Machine-learning estimates, not calculations

At the ML-predicted DFT-HSE06 level, a vacancy on the Hf sublattice next to a substitutional Fe impurity at the Hf site (VHf–FeHf) in o-HfO<sub>2</sub> [Pca2<sub>1</sub>] (remark: shallow levels aren't counted) shows a charge-state transition level (5-/6-) under the CBM of 2 eV.
According to surrogate DFT-r2SCAN, Ru migration by the interstitial mechanism in ZnO [P63mc] (wurtzite, charge +4) has a migration barrier of 1.57 eV.
At the ML-predicted DFT-HSE06 level, a substitutional Cu impurity at the Ga site next to a substitutional C impurity at the Ga site (CuGa–CGa) in GaAs shows a binding energy E<sub>b</sub> for Fermi level at the conduction band minimum (isolated defects minus complex) of 0.62 eV.
According to ML-predicted DFT-HSE06, Ni at an interstitial site next to N at an interstitial site (Ni<sub>i</sub>–N<sub>i</sub>) in Si has a binding energy E<sub>b</sub> for (N<sub>i</sub>-Ni<sub>i</sub>)′ from N<sub>i</sub>′ + Ni<sub>i</sub><sup>×</sup> (isolated defects minus complex) of 0.86 eV.
According to ML-estimated DFT-HSE06, a substitutional Ta impurity at the Ga site next to a substitutional O impurity at the N site (TaGa–ON) in GaN (remark: shallow levels aren't counted) has a charge-state transition level (2+/1+) referenced to the VBM of 2.19 eV.
At the ML-estimated DFT-HSE06 level, Cr at an interstitial site next to a substitutional Ga impurity at the Al site (Cr<sub>i</sub>–Ga<sub>Al</sub>) in AlN shows a binding energy E<sub>b</sub> for (Ga<sub>Al</sub>-Cr<sub>i</sub>)<sup>•</sup> from Ga<sub>Al</sub><sup>×</sup> + Cr<sub>i</sub><sup>•</sup> (isolated defects minus complex) of 0.08 eV.
At the estimated DFT-HSE06 level, a substitutional In impurity at the Sn site next to a substitutional Cl impurity at the O site (InSn–ClO) in cassiterite (SnO<sub>2</sub>) (remark: shallow levels aren't counted) shows a charge-state transition level (1+/0) referenced to the VBM of 0.56 eV.
At the ML-predicted DFT-HSE06 level, a substitutional Y impurity at the Ti site next to a substitutional Na impurity at the Ti site (YTi–NaTi) in rutile TiO<sub>2</sub> [P4<sub>2</sub>/mnm] (remark: shallow levels aren't counted) shows a charge-state transition level (2-/4-) referenced to the VBM of 0.97 eV.
At the estimated DFT-HSE06 level, Nb on W's site next to Y on W's site in 2H-WS2 [P63/mmc] (remark: shallow levels aren't counted) shows a charge-state transition level (1-/2-) referenced to the VBM of 0.81 eV.
At the ML-predicted DFT-HSE06 level, a substitutional Lu impurity at the Al site next to a substitutional Hf impurity at the Al site (LuAl–HfAl) in theta-Al<sub>2</sub>O<sub>3</sub> (remark: shallow levels aren't counted) shows a charge-state transition level (0/1-) referenced to the VBM of 5.54 eV.
According to estimated DFT-HSE06, Ni at an interstitial site next to H at an interstitial site (Ni<sub>i</sub>–H<sub>i</sub>) in 2H-MoS<sub>2</sub> has a binding energy E<sub>b</sub> for neutral defects (isolated defects minus complex) of 0.63 eV.
According to ML-estimated DFT-HSE06, F at an interstitial site next to a vacancy on the C sublattice (F<sub>i</sub>–V<sub>C</sub>) in 4H-SiC (remark: shallow levels aren't counted) has a charge-state transition level (0/1-) referenced to the VBM of 2.34 eV.
At the surrogate DFT-r2SCAN level, W migration by the vacancy mechanism in ZnTe [F-43m] (zinc-blende, on Zn's site, paired with a vacancy of Zn, charge +2) shows a migration barrier of 1.82 eV.
According to surrogate DFT-HSE06, an O interstitial next to a substitutional B impurity at the Si site (O<sub>i</sub>–B<sub>Si</sub>) in α-quartz SiO<sub>2</sub> has a binding energy E<sub>b</sub> for (B<sub>Si</sub>-O<sub>i</sub>)<sup>•</sup> from B<sub>Si</sub><sup>×</sup> + O<sub>i</sub><sup>•</sup> (isolated defects minus complex) of 2.11 eV.
According to ML-predicted DFT-r2SCAN, Ge hopping between interstitial positions in rhombohedral LiTaO<sub>3</sub> [R3c] (rhombohedral, q=+4) has a migration barrier of 2.46 eV.
At the ML-predicted DFT-HSE06 level, a substitutional I impurity at the O site next to a substitutional Ge impurity at the La site (IO–GeLa) in hexagonal La<sub>2</sub>O<sub>3</sub> shows a binding energy E<sub>b</sub> for (Ge<sub>La</sub>-I<sub>O</sub>)′′′′ from Ge<sub>La</sub>′′′ + I<sub>O</sub>′ (isolated defects minus complex) of 1.28 eV.
According to estimated DFT-HSE06, an O interstitial next to a vacancy on the Ge sublattice (O<sub>i</sub>–V<sub>Ge</sub>) in rutile GeO<sub>2</sub> has a binding energy E<sub>b</sub> for (V<sub>Ge</sub>-O<sub>i</sub>)′′′ from V<sub>Ge</sub>′′′ + O<sub>i</sub><sup>×</sup> (isolated defects minus complex) of 1.92 eV.
At the ML-estimated DFT-HSE06 level, Fe at an interstitial site next to a substitutional Be impurity at the Ga site (Fe<sub>i</sub>–Be<sub>Ga</sub>) in GaP (remark: shallow levels aren't counted) shows a charge-state transition level (0/1-) under the CBM of 0.57 eV.
According to surrogate DFT-HSE06, S migration by the interstitial mechanism in ZrO2 [P42/nmc] (tetragonal, charge 0) has a migration barrier of 0.96 eV.
At the estimated DFT-HSE06 level, Na at an interstitial site next to a substitutional Zn impurity at the Al site (Na<sub>i</sub>–Zn<sub>Al</sub>) in AlAs shows a binding energy E<sub>b</sub> for neutral defects (isolated defects minus complex) of 2.61 eV.
At the ML-estimated DFT-HSE06 level, H at an interstitial site next to a substitutional Ti impurity at the B site (H<sub>i</sub>–Ti<sub>B</sub>) in c-BN (remark: shallow levels aren't counted) shows a charge-state transition level (0/1-) referenced to the VBM of 4.82 eV.
According to ML-predicted DFT-HSE06, a substitutional Te impurity at the P site next to a substitutional Al impurity at the In site (TeP–AlIn) in InP has a binding energy E<sub>b</sub> for (Al<sub>In</sub>-Te<sub>P</sub>)<sup>•</sup> from Al<sub>In</sub><sup>×</sup> + Te<sub>P</sub><sup>•</sup> (isolated defects minus complex) of 0.03 eV.
At the surrogate DFT-HSE06 level, Cu at an interstitial site next to a substitutional B impurity at the Ti site (Cu<sub>i</sub>–B<sub>Ti</sub>) in tetragonal SrTiO<sub>3</sub> [I4/mcm] shows a binding energy E<sub>b</sub> for (B<sub>Ti</sub>-Cu<sub>i</sub>)<sup>••</sup> from B<sub>Ti</sub><sup>×</sup> + Cu<sub>i</sub><sup>••</sup> (isolated defects minus complex) of 1.1 eV.
At the ML-predicted DFT-HSE06 level, a vacancy on the Zn sublattice next to a substitutional Re impurity at the Zn site (VZn–ReZn) in ZnSe shows a binding energy E<sub>b</sub> for neutral defects (isolated defects minus complex) of 2.26 eV.